All results below come from a machine-learned surrogate that estimates what the named method would give; none is a calculation or measurement. Some random noise has been added.

Q: What is the ML-r2SCAN energy of segregation (dopant at the optimal interface site minus dopant in the semiconductor) for the Al-on-Si substitution placed at the YGe-on-Si(110) interface (remark: an idealized interface)? A: -1.08 eV.
Here the neutral-pair binding energy (positive when the pair is more stable than its separate neutral parts) for Si at a site normally held by O directly beside one As atom in place of a host O atom in monoclinic ZrO2 is given by ML-HSE06 as 0.7 eV.
For the first-neighbour pair formed by an extra Pd atom on the monolayer and Br substituting for S in monolayer MoS2, ML-HSE06 gives the association energy (energy released on pairing, with all species neutral) as 1.0 eV.
For the Mn interstitial and La on the Cd sublattice on neighbouring sites in CdTe, the ML-HSE06 binding energy (neutral pair relative to its separate neutral parts, positive if bound) is 1.07 eV.
The ML-r2SCAN+rVV10 value of the relaxed separation work for a film of Bi(0001) on FeB-type TiSi(210) with H at a coverage of 1.12 ML at the interface (remark: this method has passed no lab check, and failed one on pairs that react) is about 0.7 J/m².
What does ML-r2SCAN give for the segregation energy (best interface site versus semiconductor bulk, negative values favour pile-up) of the Al-on-Ge substitution at the interface between Gd3Si5 and Ge(001) (remark: an idealized interface)? -0.56 eV.
ML-HSE06 | the Na_Si substitutional defect next to a single vacancy in silicon (remark: all defects neutral) | defect-defect binding energy | about 2.59 eV
System: a defect pair in SiGe with the O_Ge substitutional defect next to S substituting for Si; functional: ML-HSE06; pair dissociation energy (energy needed to split the neutral pair into isolated neutral defects): 2.7 eV.
We report the ML-r2SCAN segregation energy (best interface site versus semiconductor bulk, negative values favour pile-up) for an interface between YB2 (relaxed from COD 1510853) and Si(111) containing the Nb interstitial (remark: an idealized interface) as about -0.9 eV.
Checked the ML-HSE06 pair binding energy (energy of the isolated neutral defects minus that of the neutral pair) for GaSb (F-43m) with interstitial C sitting right next to an interstitial H atom and got about 2.8 eV.
With ML-r2SCAN, the relaxed film-substrate work of separation for an interface holding 0.42 ML of C between Ce(111) and rock salt-type ZrC(001) (remark: not checked against measurements) is about 2.41 J/m².
In ML-HSE06, the binding energy (energy released when two neutral defects form a neutral pair) associated with interstitial O paired with the P_Si substitutional defect at nearest-neighbour distance in SiGe, ordered as zinc blende (the real alloy is random) is 0.6 eV.
[ML-HSE06] The neutral binding energy (referenced to the two isolated neutral defects, positive if pairing is favoured) for a defect pair in SiGe (F-43m) with Ru at a site normally held by Ge next to a single Cd atom replacing Si is 0.0 eV.
For Pb(001)/MnP-type NiSi(011) with Zr at an areal density of 11.1 nm^-2 between film and substrate (remark: this method has passed no lab check, and failed one on pairs that react), ML-r2SCAN+rVV10 gives the work of separation as 2.28 J/m2.
With the ML-HSE06 functional, the pairwise binding energy for an interstitial W atom and Te at a site normally held by O on neighbouring sites in SrTiO3 (I4/mcm) (remark: all defects neutral) works out to 1.22 eV.
We report the ML-r2SCAN bulk-to-interface segregation energy for a single C atom replacing Si where WB (relaxed from COD 9008954) meets Si(110) (remark: an idealized interface) as about -0.6 eV.
The trapping energy (energy released when the neutral cluster binds one more neutral interstitial) obtained with ML-HSE06 for the defect in Si (Fd-3m) made by adding interstitial Ti to a vacant site bordered by three Ge in substitutional positions is 3.11 eV.
The ML-HSE06 value of the pair binding energy (neutral charge states, negative if unbound) for the nearest-neighbour configuration of a single Y atom replacing Hf and Te at a site normally held by O in polar orthorhombic HfO2 is about 1.3 eV.
